| formula | space group | case | theory | remark | result |
|---|---|---|---|---|---|
| Nb₁₀Ge₆C | P-31m, no. 162 | - | ML-r2SCAN | - | phonon-limited resistivity at 300 K 56 μΩ cm |
| Mg₂Ba₂CsO₂F₅ | I4/mmm, no. 139 | - | ML-r²SCAN+rVV10 | - | estimated band gap 3.87 eV |
| PtN₂O₇ | P-1, no. 2 | N-on-Pt antisite defect (NPt) | ML-HSE06 | further charges may be stable | transition level above valence band (+1/0) 0.64 eV |
| VMg₄O₅ | R-3m, no. 166 | - | ML-HSE06 | - | estimated band gap 3.20 eV |
| non-crystalline Si₀.₄₃Mg₀.₃₇Y₀.₂O₁.₂₇N₀.₁₇₃ | - | - | an ML model of a learned potential | - | density 3.34 g/cm³ |
| I-42d SiO2(110) on R-3m RbPrSe2(0001) | - | - | ML-r²SCAN+rVV10 with HSE06 band edges | 4f levels left out | valence offset (film less substrate) -5.69 eV |
| AgNbO₃/Ba₀.₅Sr₀.₅TiO₃ heterojunction on LSAT(001) | - | - | an ML model of a dielectric-dependent hybrid + SOC | this method failed a lab check | electron barrier from the first layer into the second 0.59 eV |
| Zn₃IrRh₂Mg₃ | P-62m, no. 189 | - | ML-r2SCAN | - | plasma frequency 4.61 eV |
| ZnCa₂O₃ | Pnma, no. 62 | Zn vacancy (VZn), in the growth that favours it most | ML-r²SCAN with HSE06 band edges | further charges may be stable | formation energy with Fermi level in mid gap 0.92 eV |
| P6₃/mmc Cr₂AlC (0001)/R-3c GaF₃ (0001) interface | - | - | ML-r²SCAN+rVV10 with HSE06 band edges | this method failed a lab check | electron barrier 1.42 eV |
| LaBi2GaO6 | Pmmm | - | ML-r2SCAN | - | estimated band gap 1.63 eV |
| non-crystalline (SnO₂)₀.₆₃₂(GeO₂)₀.₂₁₈(In₂O₃)₀.₁₀₃(Al₂O₃)₀.₀₄₆ | - | - | ML-r²SCAN+rVV10 | a learned potential made the glass | formation energy -1.84 eV/atom |
| Pm-3m ScPt₃ (110)/R-3m CdCl₂ (0001) interface | - | - | ML-r²SCAN+rVV10 with HSE06 band edges | this method failed a lab check | electron barrier 0.37 eV |
| CHLiP₇ | P2₁2₁2₁, no. 19 | - | ML-r²SCAN+rVV10 | - | hole mass 2.41 m_e |
| C₁₃H₁₄O₇ | C2/c, no. 15 | - | ML-GW (G₀W₀@r²SCAN) | - | estimated band gap 5.70 eV |
| non-crystalline Ga₅₄Al₂₄Se₂₂ | - | - | ML-r²SCAN+rVV10 | a learned potential made the glass | Young's modulus 71 GPa |